Machine-learned estimates follow: all values approximate what the named method would give, and none is a calculation or measurement. Some random noise has been added.

Result for the defect in diamond-cubic germanium (Fd-3m, #227) made by adding the Mo interstitial to the vacancy-centred N4V cluster, surrogate DFT-HSE06 level, sequential binding energy (energy with which the preformed neutral cluster holds one further neutral interstitial): 2.1 eV.
Note that the surrogate DFT-r2SCAN interface segregation energy (lowest-energy interface site minus semiconductor bulk site) for Ni at an interstitial site at the junction of strontium monosilicide and germanium(001) (remark: an idealized interface) is about -2.15 eV.
The surrogate DFT-HSE06 data give the interstitial trapping energy (energy before capture minus energy after, neutral charge states throughout) for the Au interstitial bound to a complex of one vacancy and three In on adjoining lattice sites in α-Ge as about 3.35 eV.
The table lists the surrogate DFT-r2SCAN best-site segregation energy (interface minus semiconductor interior) for the palladium monogermanide (MnP type)/silicon(001) heterointerface hosting Mg substituting for Si (remark: an idealized interface) as about -2.4 eV.
Evaluating the binding energy (positive if they attract) (between neutral defects) for a vacancy of Te next to interstitial Cl in ZnTe (F-43m) with surrogate DFT-HSE06 gives 5.0 eV.
Note on a substitutional Zn atom at the tin/germanium(111) interface (remark: an idealized interface): minimum segregation energy (interface minus semiconductor interior, at the most favourable site) with surrogate DFT-r2SCAN is -0.3 eV.
Surrogate DFT-HSE06 puts the pair binding energy (isolated defects minus complex) for neutral defects for boron-site copper neighboring an interstitial chromium atom in c-BN at 4.4 eV.
Checked the surrogate DFT-r2SCAN segregation energy (best interface site versus semiconductor bulk, negative values favour pile-up) for P on the Ge sublattice at the germanium(110) face beneath a layer of rhodium ditelluride (remark: an idealized interface) and got about -1.15 eV.
System: the In-on-Si substitution at the boundary between silicon(111) and a film of erbium bismuthide (remark: an idealized interface); functional: surrogate DFT-r2SCAN; energy of segregation (dopant at the optimal interface site minus dopant in the semiconductor): about -0.9 eV.
Density functional theory with surrogate DFT-HSE06 puts the pairing energy (neutral pair from neutral constituents, positive if bound) for a Na–Mg defect pair (Na_i–Mg_Si) in Si-I at 1.59 eV.
According to surrogate DFT-HSE06, the association energy (> 0 is attractive) for neutral pair from neutral constituents for the vacancy-Mn pair (V(N)–Mn(i)) in BN (#216) equals 5.7 eV.
Applied to the NbPt2/silicon(111) heterointerface hosting substitutional Se on the Si site (remark: an idealized interface), surrogate DFT-r2SCAN gives the interfacial dopant segregation energy as -1.6 eV.
The surrogate DFT-HSE06 pairing energy (positive means attraction) for neutral defects for a Zn–F defect pair (Zn_i–F_Si) in diamond cubic Si is 3.6 eV.
